Machine-learning estimates, not calculations

At the estimated r2SCAN+rVV10 level, NaMgAs(101) (P4/nmm) grown on MoTe<sub>2</sub>(0001) (P6<sub>3</sub>/mmc) shows a work of separation of 0.36 J/m².